Approximate values from a learned model for known or invented materials (not first-principles results):

[ML-r2SCAN+rVV10] ordered In0.25Al0.75Sb (I-42m, No. 121): mean lattice thermal conductivity with one isotope of each element at 300 K by the Boltzmann equation in r2SCAN = 20.3 W/(m K)
[ML-r2SCAN+rVV10] ordered K0.5Rb0.5ZnSb0.5As0.5 (P31m, No. 157): mean lattice thermal conductivity with one isotope of each element at 300 K by the Boltzmann equation in r2SCAN = 2.11 W/(m K)